ML-r²SCAN gives O3RuSr (Pm-3m, #221) a vibrational free energy (200 K) of 42.3 meV/atom.
ML-r2SCAN with HSE06 band edges gives a Ru(Ta) center in NOTa (P2_1/c, #14) (growth conditions giving the lowest defect formation energy) (remark: further charges may be stable) a formation energy with Fermi level at valence band top (charge +1) of 2.63 eV.
ML-r²SCAN gives O7TiY3 (C222_1, #20) an elastic constant (C11) of 247 GPa.
ML-r2SCAN+rVV10 gives Sb2Sn (I4_1/amd, #141) an interband ε2 (0.5 eV) of 91.
ML-r2SCAN+U gives CrFe4O8Zn (F-43m, #216) (temp. 300 K) a tunnelling percent of conductivity of 2.5.
ML-r²SCAN gives a neutral Te vacancy in Sr6Ir3Te14 (P3) a change of the net moment by a vacancy of 0.004 μB.
ML-r²SCAN gives Al3GdN4 (Cm, #8) a largest longitudinal d of 13.1 pC/N.
ML-r²SCAN gives LaRh3Pb2 (P6/mmm) a reflectance (450 nm) of 45.9 %.
ML-r2SCAN+U+rVV10 shifted to the HSE06 gap predicts that CdMgSnCl6 (R3c) has a direct absorption at 589 nm of 0.0 per μm.
ML-r2SCAN+rVV10 predicts that GaS4Sb (P2/m, #10) has an elastic constant (C66) of 49.8 GPa.
ML-r2SCAN+U predicts that Cl6MnZn (R-3, #148) has an estimated least direct gap slope with log volume of -0.21 eV.
ML-r2SCAN+rVV10 gives cubic CdSe (100) on BaSnO3 (110), fit 3 an interface dipole of 0.22 eV.
ML-r²SCAN predicts that Bi3GdO6 (R-3, #148) has a minimum lattice thermal conductivity of 0.607 W/(m K).
ML-r²SCAN predicts that MgSc4Al5 (P4/mmm) has a sunlight absorbed by an opaque piece of 39.9 %.
ML-r²SCAN predicts that Ga2In5 (P-1, #2) has a states at the Fermi level of 0.383 per eV per atom.
ML-HSE gives Al2Sb(SO4)F3 (P212121) an estimated least direct gap with spin-orbit coupling of 5.75 eV.